# Predictions of a model fitted to DFT for known or invented materials

ML-r2SCAN meta-GGA gives ZrTi6Mn2 (P-3m1, no. 164) a plasma frequency of 2.62 eV.

ML-r2SCAN meta-GGA predicts that ScRh2In (Fm-3m, no. 225) has a formation energy from the elements of -0.93 eV per atom.